| Compound | Space group | System | Method | Remark | Result |
|---|---|---|---|---|---|
| Ag2CO3 | #173 | - | ML-r2SCAN+U | - | shear elastic modulus 13.6 GPa |
| Pnma SrCaGe(001) on Fd-3m C(111) | - | - | ML-r2SCAN+rVV10 with HSE06 band edges | - | valence band offset (SrCaGe relative to C) 1.15 eV |
| PtCoO2 contact on Si(111), with P segregation | - | - | ML-r2SCAN with HSE06 band edges | this method failed a lab check | electron barrier height 0.19 eV |
| Sc3Be/a-ZrO2 interface | - | - | ML-r²SCAN | a learned potential made the glass | ideal work of separation with unrelaxed surfaces 4.86 J/m^2 |
| Th2MnTe2PdN2 | #31 | - | ML-r²SCAN | without LO-TO splitting | highest Γ-point phonon frequency 573 cm^-1 |
| 2L-CoTe | - | - | ML-r2SCAN+rVV10 | this method failed a lab check | work of separation W_sep 0.368 J/m^2 |
| LuNb3O9 | #12 | (31-1) facet | ML-r2SCAN+rVV10 | - | ionisation energy 6.80 eV |
| Al3AsP2 | #36 | - | ML-HSEsol | - | static εr 9.7 |
| PbTiO3/BiGa0.5Lu0.5O3 heterojunction, pseudomorphic on CaTiO3(001) | - | - | an ML model of a dielectric-dependent hybrid+SOC | this method failed a lab check | conduction band offset (BiGa0.5Lu0.5O3 relative to PbTiO3) 1.14 eV |
| Lu2TeO3 | #36 | (100) facet | ML-r2SCAN+rVV10 | - | surface energy 0.64 J/m^2 |
| amorphous silicon hafnium tantalum oxide (Hf/(Si+Hf+Ta) = 0.23, Ta/(Si+Hf+Ta) = 0.1) | - | - | ML-r2SCAN with HSE06's shift | a learned potential made the glass; this method failed a lab check | predicted Tauc gap 5.61 eV |
| Ca2YIn3Se5S3 | #14 | - | ML-r2SCAN+rVV10 | - | predicted band gap Eg 1.86 eV |